Machine-learning estimates, not calculations

Pm-3m HfIr3(111) on Fm-3m Ca(100) / surrogate r2SCAN+rVV10 / work of separation W_sep: 2.6 J m-2
I4/mmm Pt2Si(100) on F-43m BeTe(110) / surrogate r2SCAN+rVV10 (remark: this method failed a lab check: work of separation) / work of separation W_sep: 1.1 J m-2
Ni(001) on a TaN(110) (rock salt type) substrate / surrogate r2SCAN+rVV10 (remark: this method has passed no lab check, and failed one on pairs that react) / work of separation W_sep: 4 J m-2
Bi₂Ru₂O₇(110)/YIr₂(110) / surrogate r2SCAN+rVV10 / work of separation W_sep: 3 J m-2
Ta₃B₂(111)/Hf(0001) / surrogate r2SCAN+rVV10 / work of separation W_sep: 4.7 J m-2
Al(111)/SrO(100) / surrogate r2SCAN+rVV10 (remark: this method failed a lab check: work of separation) / work of separation W_sep: 1 J m-2
Sc₂C(0001)/CaMg₂As₂(0001) / surrogate r2SCAN+rVV10 (remark: this method failed a lab check: work of separation) / work of separation W_sep: 1.4 J m-2
Ni(100)/FeAl₆(001) / surrogate r2SCAN+rVV10 / work of separation W_sep: 4.4 J m-2